Estimated by a model fitted to DFT

polar orthorhombic HfO2, one F atom in an interstitial position immediately neighbouring the Zr_Hf substitutional defect by estimated HSE06 → binding energy with pair and constituents neutral 0 eV
3C-SiC, magnesium at a carbon site paired with phosphorus in place of one silicon atom by ML-HSE06 → binding energy with pair and constituents neutral 2.67 eV
silicon, palladium on the silicon site next to a nickel atom at an interstitial site by estimated HSE06 → binding energy (positive if they attract) (Fermi level at the valence band's top) 0.36 eV
theta-Al2O3, nearest-neighbor pair of a S atom occupying an O site and As on the Al site by surrogate HSE06 → binding energy (positive if they attract) (As_Al(0) + S_O(0) → As_Al–S_O(0)) 0.79 eV